Throughout this document, values are a machine-learned model's estimates of what the named functional would produce, not calculations or measurements. Some random noise has been added.

In the ML-estimated r2SCAN description of Be(0001) on rhombohedral MoB2-type MoB2(10-14) with a sheet density of 1.3e15 S atoms per cm² between them (remark: not checked against measurements), the separation energy per unit area (after relaxation, impurity kept on the side that minimizes the energy) is 1.5 J/m².
The entry for a defect pair in monolayer MoSe2 with C occupying one Se site next to Pt occupying one Mo site records the ML-estimated HSE06 binding energy (energy released when two neutral defects form a neutral pair) as 0.9 eV.
This section concerns a defect pair in wurtzite BeO with the P_O substitutional defect next to the C_Be substitutional defect, whose defect binding energy (pair and separate parts all uncharged, positive means bound) in ML-estimated HSE06 is about 6.4 eV.
For the 1NN complex of the Ag-on-Ge substitution with interstitial N in SiGe, ordered as zinc blende (the real alloy is random) (remark: all defects neutral), the ML-estimated HSE06 pairwise binding energy is 1.7 eV.
System: the Be(0001)/YB2(10-11) (aluminium diboride structure) boundary decorated with 7.6 Ti atoms per square nanometre (remark: this method has passed no lab check, and failed one on pairs that react); functional: ML-estimated r2SCAN+rVV10; work of separation (relaxed separated slabs minus the joined interface, per unit area, with the impurity on its preferred side): 3.3 J/m².
Based on ML-estimated HSE06, the defect-pair binding energy for interstitial vanadium immediately neighbouring Be at a site normally held by Ga in GaSb (remark: all defects neutral) is estimated at 1.8 eV.
Within ML-estimated r2SCAN, the interfacial segregation energy for Mg occupying one Si site located at the SiGe(001)/Sr5Si3 boundary (remark: an idealized interface) comes to -1.39 eV.
